## tetragonal Sr4SnSe5 [I4/mmm, no. 139]
ML-r2SCAN+rVV10 results
longitudinal sound speed: 4.28 km/s

## tetragonal Ba2Sb2Te [I4/mmm, no. 139]
ML-r2SCAN+rVV10 results
density: 5.77 g/cm³

## triclinic MgPt2Co [P-1, no. 2]
ML-r²SCAN results
interband ε2 (1.25 eV): 31.3

## tetragonal V4Ga3Ni2RuRh4 [P4/mmm, no. 123]
ML-r²SCAN results
elastic constant (C44): 113.9 GPa